Rough figures, taken from calculations and perturbed at random

We ran approximate HSE06 on lanthanum substituting for hafnium next to a F_i interstitial in monoclinic HfO2 [P21/c] (remark: the host may rearrange around La_Hf–F_i(+1); a lower state of La_Hf–F_i(+1) may be missing; F_i(+1) can rearrange into a lower defect; F_i can rearrange into a lower defect) and found that its stabilization energy of the pair in La_Hf(0) + F_i(+1) → La_Hf–F_i(+1) is 2.01 eV.
When the S_C-V_Si complex in 4H-SiC [P63mc] is calculated with approximate HSE06 (remark: S_C–v_Si can rearrange into a lower defect; v_Si can rearrange into a lower defect), the association energy for S_C(+2) + v_Si(-1) → S_C–v_Si(+1) is 3.68 eV.
When a nearest-neighbor pair of substitutional Pt on the Si sublattice and B substituting for Si in silicon is calculated with approximate HSE06, the position of the +1/0 level above the VBM is 0.36 eV.